Formula & Space group & Functional & Result \\
\hline
Al8Au11Ni & R-3m & ML-DFT-r2SCAN & shear modulus 29.2 GPa \\
amorphous 74Sc2O3·26Al2O3 & - & an ML model of a learned potential & specific mass 3.67 g/cm3 \\